Machine-learning estimates, not calculations

| Crystal | Functional | Remark | Result |
|---|---|---|---|
| rhombohedral calcium cyanamide (01-12)/orthorhombic YCuS2(100) | estimated r2SCAN+rVV10 | - | work of separation per unit area 0.54 J m-2 |
| rhombohedral La4Ti3O12(01-12)/rosiaite-type lead metaantimonate (11-20) | estimated r2SCAN+rVV10 | - | work of separation per unit area 1.26 J m-2 |
| Al(111) on KTaO3(110) (cubic perovskite structure) | estimated r2SCAN+rVV10 | this method failed a lab check: a work of adhesion's change between two substrates | interface separation energy 1.06 J m-2 |
| bcc cesium(110)/trigonal Co2AlSi2(0001) | estimated r2SCAN+rVV10 | - | work of separation per unit area 1.09 J m-2 |
| titanium disilicide (001) [Fddd]/hexagonal ruthenium(10-11) | estimated r2SCAN+rVV10 | - | work of separation per unit area 5.48 J m-2 |
| cubic vanadium dihydride (110)/marcasite-type copper diselenide (010) | estimated r2SCAN+rVV10 | - | work of separation per unit area 1.46 J m-2 |
| P63/mmc Ru(10-10) on Pm-3m AuZn(100) | estimated r2SCAN+rVV10 | - | work of separation per unit area 3.79 J m-2 |
| rhombohedral copper aluminum oxide (11-20)/cubic xenon(111) | estimated r2SCAN+rVV10 | - | work of separation per unit area 0.24 J m-2 |